Surrogate-model predictions

wurtzite ZnO, interstitial Ti atom in the +2 charge state; ML-predicted r2SCAN; hopping barrier for long-range diffusion 1.06 eV
tetragonal SrTiO3, Sn_Ti-N_i pair; ML-HSE06 (remark: shallow levels aren't counted); transition level above valence band (+2/+1) 1.47 eV
zinc-blende ZnS, Al on Zn's site next to C on Zn's site; ML-HSE06; binding energy (positive if they attract) (Fermi level at mid-gap) 0.32 eV
rutile TiO2 [P42/mnm], complex of a single F atom replacing O and Fe at a site normally held by Ti at nearest-neighbour separation; ML-HSE06; binding energy (positive if they attract) (F_O(+1) + Fe_Ti(-1) → F_O–Fe_Ti(0)) 0.09 eV